{"compound": "Y₃RuIr₂ZnSn₂", "space_group": "Amm2", "method": "ML-r2SCAN", "second-order elastic constant C11 [GPa]": 154}